Surrogate-model predictions

## tetragonal rutile SnO2, defect pair of silver at the tin position and sodium at the tin position
estimated hybrid DFT (HSE06) results
remark: shallow levels aren't counted
transition level ε(0/-1) measured down from the CBM: 1.88 eV